Machine-learning estimates, not calculations

Formula; Space group; System; Method; Remark; Result
α-Al2O3; -; B_Al-Zr_Al pair; ML-estimated HSE06; shallow levels aren't counted; thermodynamic 0/-1 level above the valence band 6.34 eV
3C-SiC; -; Si_i defect and As at a site normally held by Si on neighbouring sites; ML-estimated HSE06; shallow levels aren't counted; transition level above valence band (+1/0) 1.99 eV
zinc-blende SiGe; -; nearest-neighbour configuration of interstitial O and Re substituting for Si, an ordered alloy; ML-HSE06; shallow levels aren't counted; +2/+1 thermodynamic level (from VBM) 0.01 eV
rutile GeO2; -; C_Ge substitutional defect directly beside an interstitial Fe atom; ML-estimated HSE06; shallow levels aren't counted; +3/+2 level relative to the VBM 0.82 eV
HfO2; Pca21; Sn substituting for Hf as a nearest neighbour of O at an interstitial site; estimated HSE06; shallow levels aren't counted; transition level for 0/-2 relative to the VBM 2.31 eV
monoclinic ZrO2; P21/c; S_O substitutional defect as a nearest neighbour of substitutional Ga on the Zr site; surrogate HSE06; shallow levels aren't counted; thermodynamic charge transition level (+7/+5) from the valence band 0.39 eV
wurtzite AlN; P63mc; Na substituting for Al paired with a vacant N site; ML-HSE06; shallow levels aren't counted; 0/-1 charge-state transition energy above the VBM 2.2 eV
alpha-quartz SiO2; P3221; C on Si's site next to Nb on Si's site; estimated HSE06; shallow levels aren't counted; thermodynamic charge transition level (-1/-2) from the valence band 7.66 eV